CaY2CSb (P4/mmm), (110) surface by ML-r2SCAN meta-GGA => vacuum work function 2.50 eV